{"compound": "Fe2Ru", "space_group": "Fdd2", "method": "ML-DFT-r2SCAN", "permittivity at 633 nm (ε2)": 34.2}
{"compound": "Sr5Ho8Ni4O21", "space_group": "I4/m", "method": "ML-r2SCAN+U shifted to the HSE06 gap", "direct absorption at 589 nm [per μm]": 0.0}